These calculated values have been blurred a little, so none is exact

{"compound": "o-HfO2", "space_group": "Pca21", "system": "C in place of one O atom next to Mg replacing a Hf atom", "method": "approximate HSE06", "remark": "the host may rearrange around C_O(+4)", "fixed-charge binding energy for C_O(+4) + Mg_Hf(-2) → C_O–Mg_Hf(+2) [eV]": 3.23}
{"compound": "alpha-Al2O3", "space_group": "R-3c", "system": "nearest-neighbor pair of a H atom at an interstitial site and a Zr_Al substitution", "method": "approximate HSE06", "neutral complex dissociation energy [eV]": 3.66}
{"compound": "wurtzite GaN", "space_group": "P63mc", "system": "C at a site normally held by N adjacent to an empty Ga lattice site", "method": "approximate HSE06", "remark": "C_N–v_Ga can rearrange into a lower defect", "equilibrium binding energy at the conduction band's bottom [eV]": -1.33}